Approximate values: calculated results with some random noise added.

Going by approximate r²SCAN (VASP, on a learned potential's structure, coarse mesh), the average segregation energy per defect for the Cu Σ11(113) grain boundary with C at interstitial site 1, C substituted at the loose site and S substituted at the tight site in a 3-fold supercell should be -0.84 eV.
For the average segregation energy per defect for a Σ3(111) grain boundary in W, second form, with its tight atom taken out, the approximate r²SCAN (Ansatz, on a learned potential's structure, coarse mesh) value is -4.42 eV.
Applied to a Σ19(331) grain boundary in Ir with Si in hole 1, approximate r²SCAN (Ansatz, relaxing) gives the average segregation energy per defect as about -1.20 eV.
This section concerns a (11-21) boundary between ruthenium grains with O inserted in cavity 1 and C in cavity 3, whose average segregation energy per defect in approximate r2SCAN meta-GGA is -0.46 eV.
